Estimates from a network trained on simulations for possibly hypothetical materials:

Q: What does ML-r2SCAN with HSE06's shift give for non-crystalline Bi$_{0.8}$Ge$_{0.14}$As$_{0.06}$ (remark: a learned potential made the glass; this method failed a lab check)?
A: The predicted Tauc optical gap is 0.73 eV.

Q: What does ML-r2SCAN+rVV10 with HSE06 band edges give for R-3m CaCN2(01-12) on Fm-3m CaF2(110)?
A: The valence band offset ΔE$_{v}$ (positive if lower in the substrate) is 4.33 eV.

Q: What does ML-DFT-HSE06 give for Ra9Sc2Hf6O23F2 (I-4m2)?
A: The predicted band gap E$_{g}$ is 5.12 eV.

Q: What does ML-r2SCAN+rVV10 give for Ga$_{0.66}$Al$_{0.07}$Se$_{0.27}$ glass (remark: a learned potential made the glass)?
A: The ρ is 5.03 g/cm³.

Task: estimate the ML-r2SCAN+rVV10 result for NaTlAg2Pb4Cl12 (P-1).
Answer: bulk modulus K 29.1 GPa

Q: What does ML-DFT-HSE06 give for PdWC2 (I-42d)?
A: The E$_{f}$ is 0.26 eV per atom.

Q: What does ML-DFT-r2SCAN give for MgZnGeO$_{4}$ (P4$_{1}$22, tetragonal)?
A: The electron effective mass m* is 0.31 m_e.

Q: What does ML-DFT-PBEsol give for the LaMg$_{2}$ScZn$_{2}$(001) surface (Pmma, orthorhombic)?
A: The work function Φ is 3.02 eV.

Q: What does ML-DFT-r2SCAN give for amorphous SiO$_{2}$/HfO$_{2}$ with a mixed-oxide dipole layer (75% Y, 25% Ce) (remark: a learned potential made the glass; this method failed a lab check; the HfO2 is largely crystalline)?
A: The V$_{th}$ shift is -0.442 V.

Task: estimate the ML-r2SCAN+U and PBEsol+U result for AlH2P3O10 (P21).
Answer: high-frequency relative permittivity 2.45

Task: estimate the ML-r2SCAN+rVV10 with HSE06 band edges result for actinium oxychloride (001)/zinc thioaluminate (111).
Answer: valence band offset ΔE$_{v}$ (positive if lower in the substrate) -1.88 eV

Q: What does ML-r2SCAN+rVV10 give for KNaLi6Ge8O20 (C2/m)?
A: The E$_{f}$ is -2.05 eV per atom.